Estimates, from a fitted model

# ML-estimated bandgap [eV]; ML-estimated formation energy [eV atom⁻¹]; ML-estimated Young's modulus [gigapascals]; ML-estimated atomic volume [Å³]
Cs0.25Rb0.75LaS2 = 3.76 -2.13 56 31.2
La0.9Ti1.1O2.28N0.66 [Imma] = 1.77 -3.12 230 12.45
BaBiTe2.91Se0.09 = 0.34 -0.89 45 36.1
Zn2YPbSe5 = 1.60 -1.07 59 25.0
Nd6FeGe3S15Se = 1.69 -1.62 72 22.2
SnH5CI1.36Br1.64N2 = 1.94 -0.34 14 19.08
CsErSeTe = 2.56 -1.76 51 34.8
SrSi0.9Te0.1O3 = 5.26 -3.25 110 14.42
Pt0.99Zn0.01O = 0.98 -0.41 120 12.36
Rb2HgSe2 = 2.63 -0.97 22 36.0
Co0.4Mg0.6O = 3.36 -2.37 240 9.53
RbCeBaSe3 = 2.43 -2.11 40 34.4
Na0.85K0.15InS2 = 2.77 -1.08 67 21.6
Tl2Bi0.75In0.25GaSe4 = 1.32 -0.50 34 28.0
C0.1Si0.9 = 0.92 0.00 180 17.66
La2Si3CoO10 = 4.01 -3.20 130 12.64
HfTl3Re3GeO15 = 3.05 -1.86 51 16.29
Zn2SnSiP4 = 1.93 -0.33 120 20.8
RbTiSe2 = 0.89 -1.42 62 25.8
Zn0.98Mo0.02S = 3.52 -1.03 90 19.85
LiGdTe2 = 1.74 -1.47 48 29.0
Cs0.95Rb0.05GdSiS4 = 3.88 -1.69 36 26.9
AgHgPS3 = 2.31 -0.30 38 21.7
Ba(ZnN)2 = 1.42 -0.46 130 15.41